Machine-learning estimates for materials that may not exist (not simulated directly):

Si0.46875Ge0.4375Sn0.09375/Si0.875Ge0.0625Sn0.0625 on In0.5625Ga0.4375As(001)
functional: ML-HSE06+SOC
remark: this method failed a lab check
valence band offset Ev(Si0.46875Ge0.4375Sn0.09375) − Ev(Si0.875Ge0.0625Sn0.0625): 0.17 eV

amorphous AsSbTeSe (atomic ratio As:Sb:Te:Se = 26:7:24:43)
functional: an ML model of a learned potential
specific mass: 4.83 g cm⁻³

hexagonal Hf5Si3(0001)/rhombohedral RbSmS2(10-14)
functional: ML-r2SCAN+rVV10 with HSE06 band edges
remark: this method failed a lab check; 4f levels left out
Schottky barrier to the conduction band: 0.28 eV

TiBaN2 (P4/nmm), point defect Mn_Ti
functional: ML-r2SCAN with HSE06 band edges
remark: further charges may be stable
donor level (+/0) above Ev: 0.89 eV

SrCrGe4O10 (P4/ncc)
functional: ML-r2SCAN+U
bulk elastic modulus: 93 GPa

amorphous Si48K37P15 oxide
functional: ML-r2SCAN with HSE06's shift
remark: a learned potential made the glass; this method failed a lab check
predicted Tauc gap: 6.33 eV

Cu2BeSiS4 (I-42m), P on Si's site
functional: ML-DFT-HSE06
remark: further charges may be stable
donor level (+/0) above Ev: 1.23 eV

face-centered cubic Ag(110) deposited on tetragonal FeNi(100)
functional: ML-r2SCAN+rVV10
remark: this method failed a lab check
W_sep: 2.88 J/m²

PtPbSe (Pca21), (010) face
functional: ML-r2SCAN+rVV10
surface energy γ: 0.71 J/m²

Rh8InTl7Rb16Cl48 (P-3m1)
functional: ML-DFT-r2SCAN
E_form: -1.55 eV atom⁻¹

Tl2C2O4 (Pbam)
functional: ML-DFT-r2SCAN
bulk elastic modulus: 23.7 GPa

Al2CaO4 (Fd-3m), point defect Ni_Al
functional: ML-r2SCAN with HSE06 band edges
remark: further charges may be stable
acceptor ionization energy (0/-): 2.49 eV

Pt3Sn(111) on a La2SiO5(100) substrate
functional: ML-r2SCAN+rVV10 with HSE06 band edges
Schottky barrier to the conduction band: 3.40 eV

PdBaS (P213), Pd diffusion via vacancies, ion charge: 1, path: the easiest
functional: ML-HSE06 on a learned potential's paths
diffusion energy barrier: 0.94 eV

amorphous Zn58Ga21In21 oxide
functional: ML-r2SCAN+rVV10
remark: a learned potential made the glass
formation energy per atom: -1.70 eV atom⁻¹

TlPtO4 (Cmmm), (010) face
functional: ML-DFT-r2SCAN
surface energy γ: 0.63 J/m²

RhBiS (P21/c), (10-1) face, from the bulk band edges
functional: ML-r2SCAN+rVV10
VBM depth below vacuum: 4.76 eV

Ca3Ge2 (R-3), (21-31) face
functional: ML-DFT-r2SCAN
surface energy γ: 0.75 J/m²

Co2AgSe4 (Fd-3m), (111) face
functional: ML-DFT-r2SCAN
workfunction: 4.72 eV

LiReO2F4 bilayer
functional: ML-r2SCAN+rVV10
remark: this method failed a lab check
work of separation W_sep: 0.296 J/m²

HgS (P3221), point defect I_i
functional: an ML model of the study of a defect (r2SCAN+rVV10, against HSE06's band edges)
remark: further charges may be stable
defect formation energy for a midgap Fermi level, minimized over the allowed atomic chemical potentials: 2.51 eV

Bi7TiMg9Cl7O18 (Pmn21)
functional: ML-DFT-r2SCAN
electron effective mass m*: 0.66 m_e

In0.125Ga0.875P/GaAs0.9375Sb0.0625 on a (001) GaAs substrate
functional: ML-HSE06+SOC
remark: this method failed a lab check
valence band offset Ev(In0.125Ga0.875P) − Ev(GaAs0.9375Sb0.0625): -0.44 eV

In0.5Al0.5P/In0.4375Al0.5625As on a (001) GaAs substrate
functional: ML-HSE06+SOC
remark: this method failed a lab check
valence band offset Ev(In0.5Al0.5P) − Ev(In0.4375Al0.5625As): -0.62 eV

amorphous Sn18.8Zn8.9W6.5O65.9
functional: ML-r2SCAN with HSE06's shift
remark: a learned potential made the glass; this method failed a lab check
predicted Tauc gap: 3.28 eV

ZnGd2Sr2O6 (P3121), (0001) face, from the bulk band edges
functional: ML-DFT-HSE06
VBM depth below vacuum: 5.20 eV

β-Al1.5Ga0.5O3/β-Al0.5In0.25Ga1.25O3 on a (001) β-AlGaO3 substrate
functional: an ML model of a dielectric-dependent hybrid+SOC
remark: this method failed a lab check
valence band offset Ev(β-Al1.5Ga0.5O3) − Ev(β-Al0.5In0.25Ga1.25O3): -0.41 eV

Na16Ac7Ce8ScS32 (P2/m), Ac and S on each other's sites, charge: 0
functional: ML-DFT-r2SCAN
swap energy ΔE_swap for two nearby atoms: 5.98 eV

Hg0.0625Mg0.9375S/AlAs0.6875P0.3125 on a (001) GaAs substrate
functional: ML-HSE06+SOC
remark: this method failed a lab check
conduction band offset Ec(AlAs0.6875P0.3125) − Ec(Hg0.0625Mg0.9375S): -0.03 eV

Sr2InPaSe6 (C2/m)
functional: ML-DFT-r2SCAN
electron effective mass m*: 7.8 m_e

Cd12As7P2 (C2/m), (001) face
functional: ML-DFT-r2SCAN
workfunction: 4.74 eV

cubic RuAl(110)/α-CdP2(100)
functional: ML-r2SCAN+rVV10 with HSE06 band edges
remark: this method failed a lab check
Schottky barrier to the conduction band: 0.95 eV